Surrogate-model predictions

[estimated HSE06] hexagonal La2O3, single O vacancy in the first coordination shell of Na at a site normally held by La (remark: shallow levels aren't counted): 0/-1 charge-state transition energy above the VBM = 4.14 eV
[ML-HSE06] diamond (C), Si on C's site next to Zr on C's site: binding energy (positive if they attract) (between neutral defects) = -2.39 eV
[estimated HSE06] beta-Ga2O3 (space group C2/m), V_O-Ga_i pair (remark: shallow levels aren't counted): thermodynamic charge transition level (+3/+1) from the valence band = 3.56 eV
[ML-estimated HSE06] 4H-SiC, Sn replacing a C atom beside a P atom occupying a Si site: binding energy in the neutral charge state = 0.54 eV
[ML-HSE06] fluorite CaF2, one S atom in place of a host F atom in the first coordination shell of the Zn-on-Ca substitution: pair binding energy (S_F(+4) + Zn_Ca(+1) → S_F–Zn_Ca(+5)) = 0.63 eV
[ML-predicted HSE06] wurtzite GaN, Be_Ga substitutional defect immediately neighbouring N at a site normally held by Ga (remark: shallow levels aren't counted): transition level above valence band (+1/0) = 1.37 eV
[ML-predicted HSE06] HfZrO4 (space group Pc), Cu on Zr's site next to Ge on Hf's site, an ordered alloy: binding energy for all-neutral constituents = 0.61 eV
[ML-estimated r2SCAN] HfO2 (space group Pca21), interstitial Fe diffusion, polar orthorhombic, charge 0: migration barrier = 1.43 eV
[surrogate HSE06] wurtzite AlN (space group P63mc), Sn on the Al sublattice with a single O interstitial as its nearest neighbour: reaction energy gain for Sn_Al(-1) + O_i(-2) → Sn_Al–O_i(-3) = -0.12 eV
[surrogate HSE06] wurtzite ZnO, extra, interstitial carbon atom beside sulfur substituting for oxygen: pair binding energy at total charge +1 = 0.04 eV
[estimated HSE06] bixbyite In2O3, interstitial O beside Fe replacing an In atom: binding energy with the Fermi level at the conduction band's bottom = 0.22 eV
[ML-estimated HSE06] monoclinic ZrO2, Ti_Zr substitutional defect paired with Ti substituting for Zr at nearest-neighbour distance: binding energy (positive if they attract) (Ti_Zr(-1) + Ti_Zr(0) → Ti_Zr–Ti_Zr(-1)) = 0.14 eV
[ML-HSE06] anatase TiO2 (space group I41/amd), Hf_Ti-Mn_i complex: binding energy for all-neutral constituents = -0.01 eV
[ML-estimated HSE06] rock-salt MgO, Ca_Mg-Sn_Mg complex (remark: shallow levels aren't counted): energy of the 0/-1 transition above the valence band top = 6.35 eV
[ML-estimated HSE06] zinc-blende InP, one Ti atom in place of a host In atom as a nearest neighbour of a single Zn atom replacing In: binding energy (positive if they attract) (Ti_In(+1) + Zn_In(-1) → Ti_In–Zn_In(0)) = 0.31 eV
[surrogate r2SCAN] BN (space group F-43m), migration of interstitial Cr, zinc-blende, charge +1: hopping barrier for long-range diffusion = 1.77 eV